## orthorhombic B1 C2 Ta3 in Pmmm
ML-r2SCAN results
Drude plasma frequency: 5.4 eV

## cubic Cd3 In1 O1 in Pm-3m
ML-r2SCAN results
Drude plasma frequency: 5.5 eV

## hexagonal Au3 Ga2 Mg3 in P6<sub>3</sub>/mcm
ML-r2SCAN results
Drude plasma frequency: 5.2 eV

## GaZrPt4Si2 in Amm2
ML-r2SCAN results
Drude plasma frequency: 3.5 eV

## tetragonal Ge1 Sb3 Zr2 in P-4m2
ML-r2SCAN results
Drude plasma frequency: 3.5 eV

## Ti4AlRu7 in I-4m2
ML-r2SCAN results
Drude plasma frequency: 4.0 eV

## tetragonal ordered Al<sub>0.75</sub>Ga<sub>2.25</sub>Re<sub>4</sub> in I4/m
ML-r2SCAN results
Drude plasma frequency: 2.6 eV

## cubic Au6 Ge3 In3 Pd2 Ti9 in F-43m
ML-r2SCAN results
Drude plasma frequency: 1.4 eV

## tetragonal Hf9 N3 Nb1 in P-4m2
ML-r2SCAN results
unscreened plasma frequency ω<sub>p</sub> from the r²SCAN functional: 2.5 eV

## orthorhombic Ag8 Mg1 Sn2 in Fmmm
ML-r2SCAN results
Drude plasma frequency: 6.1 eV

## Mn5AlSi2 in P-31m
ML-r2SCAN results
Drude plasma frequency: 3.0 eV

## Hf4Sc4CN in P4mm
ML-r2SCAN results
Drude plasma frequency: 2.7 eV

## orthorhombic Ca3 Ir2 Zn2 in Pbcm
ML-r2SCAN results
Drude plasma frequency: 2.2 eV

## Fe4PtGe in C2/m
ML-r2SCAN results
Drude plasma frequency: 5.2 eV

## tetragonal Au1 Ge4 Pt3 Y2 in P-4m2
ML-r2SCAN results
Drude plasma frequency: 5.0 eV

## Ca3AuGa3 in R-3
ML-r2SCAN results
Drude plasma frequency: 2.9 eV